ML estimates (not simulated directly)

With ML-r²SCAN, we obtain for an amorphous SiO2/HfO2 stack with an oxide layer whose cations are 75% radium and 25% scandium (remark: a learned potential made the glass; this method failed a lab check; the HfO2 is largely crystalline) a Vth change of -0.915 V.
With ML-r²SCAN, we obtain for amorphous SiO2/HfO2 with an oxide layer of 75% Mg and 25% Hg (remark: a learned potential made the glass; this method failed a lab check; the HfO2 is largely crystalline) a Vth change of -0.622 V.
With ML-r²SCAN, we obtain for an amorphous SiO2/HfO2 stack with an oxide layer whose cations are 75% boron and 25% tellurium (remark: a learned potential made the glass; this method failed a lab check; the HfO2 is largely crystalline) a Vth change of -0.567 V.
Calculations on an amorphous SiO2/HfO2 stack with an oxide layer whose cations are 50% barium and 50% polonium with ML-r²SCAN (remark: a learned potential made the glass; this method failed a lab check; the HfO2 is largely crystalline) yield a Vth change of -1.226 V.
Calculations on amorphous SiO2/HfO2 with a mixed-oxide dipole layer (50% Mo, 50% Lu, 10.9×10¹⁴ cations/cm²) with ML-r²SCAN (remark: a learned potential made the glass; this method failed a lab check; the HfO2 is largely crystalline) yield a Vth change of -0.114 V.
Calculations on TiO_x-inserted amorphous SiO2/HfO2 with ML-r²SCAN (remark: a learned potential made the glass; this method failed a lab check; the HfO2 is largely crystalline) yield a Vth change of -0.090 V.
With ML-r²SCAN, we obtain for an amorphous SiO2/HfO2 stack with an oxide layer whose cations are 50% technetium and 50% titanium (remark: a learned potential made the glass; this method failed a lab check; the HfO2 is largely crystalline) a Vth change of -0.215 V.
Calculations on an amorphous SiO2/HfO2 stack with an oxide layer whose cations are 75% gallium and 25% lithium with ML-r²SCAN (remark: a learned potential made the glass; this method failed a lab check; the HfO2 is largely crystalline) yield a Vth change of -0.296 V.
Calculations on an amorphous SiO2/HfO2 stack with an oxide layer whose cations are 75% phosphorus and 25% aluminum with ML-r²SCAN (remark: a learned potential made the glass; this method failed a lab check; the HfO2 is largely crystalline) yield a Vth change of -0.281 V.
Calculations on an amorphous SiO2/HfO2 stack with an oxide layer whose cations are 75% titanium and 25% bismuth with ML-r²SCAN (remark: a learned potential made the glass; this method failed a lab check; the HfO2 is largely crystalline) yield a Vth change of -0.265 V.
With ML-r²SCAN, we obtain for BiO_x-inserted amorphous SiO2/HfO2 at a cation dose of 3.6×10¹⁴ cm⁻² (remark: a learned potential made the glass; this method failed a lab check; the HfO2 is largely crystalline) a Vth change of -0.719 V.
Calculations on an amorphous SiO2/HfO2 stack with an oxide layer whose cations are 50% radium and 50% zirconium with ML-r²SCAN (remark: a learned potential made the glass; this method failed a lab check; the HfO2 is largely crystalline) yield a Vth change of -0.739 V.
Calculations on BiO_x-inserted amorphous SiO2/HfO2 with ML-r²SCAN (remark: a learned potential made the glass; this method failed a lab check; the HfO2 is largely crystalline) yield a Vth change of -0.719 V.
Calculations on an amorphous SiO2/HfO2 stack with an oxide layer whose cations are 50% cerium and 50% gallium with ML-r²SCAN (remark: a learned potential made the glass; this method failed a lab check; the HfO2 is largely crystalline) yield a Vth change of -0.279 V.
With ML-r²SCAN, we obtain for an amorphous SiO2/HfO2 stack with an oxide layer whose cations are 75% lutetium and 25% molybdenum (remark: a learned potential made the glass; this method failed a lab check; the HfO2 is largely crystalline) a Vth change of -0.153 V.
With ML-r²SCAN, we obtain for an amorphous SiO2/HfO2 stack with an oxide layer whose cations are 75% tungsten and 25% thorium (remark: a learned potential made the glass; this method failed a lab check; the HfO2 is largely crystalline) a Vth change of -0.235 V.
With ML-r²SCAN, we obtain for an amorphous SiO2/HfO2 stack with an oxide layer whose cations are 75% europium and 25% niobium (remark: a learned potential made the glass; this method failed a lab check; the HfO2 is largely crystalline) a Vth change of -0.315 V.
With ML-r²SCAN, we obtain for an amorphous SiO2/HfO2 stack with an oxide layer whose cations are 75% aluminum and 25% rubidium (remark: a learned potential made the glass; this method failed a lab check; the HfO2 is largely crystalline) a Vth change of -0.569 V.
With ML-r²SCAN, we obtain for amorphous SiO2/HfO2 with a mixed-oxide dipole layer (50% Dy, 50% Cs, 3.6×10¹⁴ cations/cm²) (remark: a learned potential made the glass; this method failed a lab check; the HfO2 is largely crystalline) a Vth change of -1.158 V.
With ML-r²SCAN, we obtain for an amorphous SiO2/HfO2 stack with an oxide layer whose cations are 75% polonium and 25% phosphorus (remark: a learned potential made the glass; this method failed a lab check; the HfO2 is largely crystalline) a Vth change of -0.980 V.
With ML-r²SCAN, we obtain for UO_x-inserted amorphous SiO2/HfO2 at a cation dose of 10.9×10¹⁴ cm⁻² (remark: a learned potential made the glass; this method failed a lab check; the HfO2 is largely crystalline) a Vth change of -0.257 V.
With ML-r²SCAN, we obtain for an amorphous SiO2/HfO2 stack with an oxide layer whose cations are 75% radium and 25% polonium (remark: a learned potential made the glass; this method failed a lab check; the HfO2 is largely crystalline) a Vth change of -1.387 V.
Calculations on InO_x-inserted amorphous SiO2/HfO2 with ML-r²SCAN (remark: a learned potential made the glass; this method failed a lab check; the HfO2 is largely crystalline) yield a Vth change of -0.168 V.
With ML-r²SCAN, we obtain for amorphous SiO2/HfO2 with an oxide layer of 75% Ga and 25% U (remark: a learned potential made the glass; this method failed a lab check; the HfO2 is largely crystalline) a Vth change of 0.070 V.
Calculations on an amorphous SiO2/HfO2 stack with an oxide layer whose cations are 75% praseodymium and 25% mercury with ML-r²SCAN (remark: a learned potential made the glass; this method failed a lab check; the HfO2 is largely crystalline) yield a Vth change of -0.777 V.
With ML-r²SCAN, we obtain for an amorphous SiO2/HfO2 stack with an oxide layer whose cations are 50% dysprosium and 50% indium (remark: a learned potential made the glass; this method failed a lab check; the HfO2 is largely crystalline) a Vth change of -0.249 V.
With ML-r²SCAN, we obtain for an amorphous SiO2/HfO2 stack with an oxide layer whose cations are 50% neodymium and 50% tin (remark: a learned potential made the glass; this method failed a lab check; the HfO2 is largely crystalline) a Vth change of -0.314 V.
Calculations on an amorphous SiO2/HfO2 stack with an oxide layer whose cations are 75% barium and 25% tin with ML-r²SCAN (remark: a learned potential made the glass; this method failed a lab check; the HfO2 is largely crystalline) yield a Vth change of -1.099 V.
With ML-r²SCAN, we obtain for an amorphous SiO2/HfO2 stack with an oxide layer whose cations are 75% tin and 25% zirconium (remark: a learned potential made the glass; this method failed a lab check; the HfO2 is largely crystalline) a Vth change of -0.057 V.
Calculations on amorphous SiO2/HfO2 with an oxide layer of Ag, at 3.6×10¹⁴ cations/cm² with ML-r²SCAN (remark: a learned potential made the glass; this method failed a lab check; the HfO2 is largely crystalline) yield a Vth change of -0.945 V.
Calculations on amorphous SiO2/HfO2 with an oxide layer of 50% Ac and 50% In with ML-r²SCAN (remark: a learned potential made the glass; this method failed a lab check; the HfO2 is largely crystalline) yield a Vth change of -0.459 V.
With ML-r²SCAN, we obtain for amorphous SiO2/HfO2 with an oxide layer of 75% La and 25% Ti (remark: a learned potential made the glass; this method failed a lab check; the HfO2 is largely crystalline) a Vth change of -0.496 V.